* (001)-oriented TaNbGe surface (space group No. 62): ML-r2SCAN work function Φ 4.3 eV
* (210)-oriented LiZn3AlS5 surface (space group No. 82): ML-r2SCAN+rVV10 surface energy 0.8 J m⁻²
* ErSi on a Ge(001) substrate: ML-r2SCAN with HSE06 band edges (remark: this method failed a lab check; 4f levels left out) electron barrier height 0.4 eV
* Zr2Si12Te11Se21 (space group No. 8): ML-TASK predicted band gap 1.4 eV